| crystal | space group | functional | result |
|---|---|---|---|
| LaMgMnGa₂ intermetallic | I-4m2 | ML-DFT (r2SCAN) | reflectance (dip in reflectance) 48.7 % |
| TiHfSrGe (titanium hafnium strontium germanide) | F-43m | ML-DFT (r2SCAN) | wavelength (dip in reflectance) 485 nm |
| Hf₂CBi₂ | R-3m | ML-r²SCAN+rVV10 | permittivity at 633 nm (ε1) -0.2 |
| Fe₆O₅Cl₇ | C2 | ML-r²SCAN+U | hole density of states mass 10.6 m_e |
| Pd3CuSe | Pma2 | ML-DFT (r2SCAN) | resistivity times mean free path along best axis 13.0 ×10⁻¹⁶ Ω m² |
| LaCo₂SiP | I4mm | ML-DFT (r2SCAN) | lowest plasma frequency 3.68 eV |
| N6Te2F12 | P21/c | ML-r²SCAN+rVV10 | formation energy with spin-orbit coupling -1.27 eV/atom |
| Hf₁₀VSb₅ (hafnium vanadium antimonide) | I422 | ML-DFT (r2SCAN) | states at the Fermi level 0.673 per eV per atom |